Surrogate-model predictions

formula	symmetry	case	theory	remark	result
low quartz (SiO2)	-	substitutional iron on the silicon sublattice paired with gallium in place of one silicon atom	surrogate HSE06	-	binding energy (positive if they attract) (Fermi level at the valence band's top) 0.46 eV
β-Si3N4	P63/m, No. 176	vanadium diffusing interstitially, +3 charge state	ML-estimated HSE06 hybrid DFT	-	migration barrier 0.76 eV
hexagonal La2O3	P-3m1	one Nb atom in place of a host La atom next to a single O interstitial	ML-HSE06	shallow levels aren't counted	thermodynamic +2/0 level above the valence band 1.77 eV
3C-SiC	-	Cu at a Si site next to In substituting for Si	surrogate HSE06	-	defect-pair binding energy for Cu_Si(0) + In_Si(0) → Cu_Si–In_Si(0) 0.37 eV